Estimates, from a fitted model

# ML-estimated characteristic Debye temperature [K]; ML-estimated bulk modulus [GPa]; ML-estimated volume per atom [Å³ per atom]; ML-estimated enthalpy of formation [eV/atom]
Ba$_{0.7}$Sr$_{0.3}$Pb$_3$ | 129 34 33 -0.45
Mn6As7HO24 | 417 90 12.7 -1.71
Na2Ta2Ti2O | 270 90 17.6 -0.68
CsZr2Se6 | 166 24 30 -1.33
K$_2$Hg$_3$I$_4$Br$_4$ | 99.2 13 38 -0.86
Sr3Ge (P63/mmc) | 191 23 39 -0.42
LaPt0.33Si1.67 | 338 100 22 -0.93
Ba$_{0.85}$Ir$_{3.4}$Ag$_{0.6}$As$_{12}$ (#204) | 293 130 19.5 -0.49
KZn12.7Mg0.3 | 325 64 16.9 -0.11
TbPdPb | 210 90 22 -0.81
La$_{0.7}$Eu$_{0.3}$Al$_2$P$_2$ (#194) | 361 71 22 -0.98
RbCuNbTe$_3$ (#62) | 152 25 30 -0.63
ErCu0.96Ag0.04Ge | 344 100 18.4 -0.67
Rb$_2$Ba$_3$Se$_4$ | 171 26 37 -1.97
Bi$_3$Pd | 129 54 27 -0.17
LaGa3Ru | 287 100 18.9 -0.63
SmNb$_4$Ge$_{12}$ | 404 130 17.3 -0.41
LuCo$_4$Ge$_8$ | 395 140 15.1 -0.34
Ba0.63Sr0.37Pb3 | 128 35 32 -0.45
TmCrAl | 307 80 19.0 -0.27
VGe2 | 492 130 14.9 -0.17
Nb$_{0.8}$Ni$_{0.8}$Pd$_{0.2}$Sb | 296 130 18.4 -0.39
V0.3Nb0.7 | 288 160 16.9 -0.02
Sr$_3$Fe$_2$Ni$_9$Ge$_7$ | 301 100 16.1 -0.42